Predictions of a model fitted to DFT for possibly hypothetical materials

Crystal & Symmetry & System & Functional & Ionization potential (IP) [eV] \\
\hline
Hg$_{2}$Ga$_{2}$Te$_{5}$ & No. 164 & (01$\bar{1}$2) surface plane & ML-r²SCAN & 5.06 \\